Estimates, from a fitted model

# ML-estimated bandgap [eV]; ML-estimated heat of formation [eV/atom]
Fe0.08O2Sn0.92 3.6 -1.9
Bi3Ti3Ca4CO15 3.1 -2.6
CaZrO0.33S2.67 2.3 -2.2
GaTmBa2Te5 1.1 -1.4
CoLi9AsP3 1.2 -0.73
Cd2AsF 1.4 -1.0
SrNaCl3 7.3 -2.6
SrH0.92Au0.08Cl 3.6 -1.8
orthorhombic Br0.95F0.05 [Cmce, no. 64] 2.0 -0.10
Y2Mo0.98W0.02S3O12 3.2 -2.3
Sr2NiOsO6 0.62 -2.1
cubic Na3Te4TiTl [P-43m, no. 215] 1.5 -0.8
Cs0.75Rb0.25Br 6.9 -2.1
YbAlFe2O6 2.2 -2.7
AsPbSe3 1.2 -0.28
SrEu2Se3 2.3 -2.3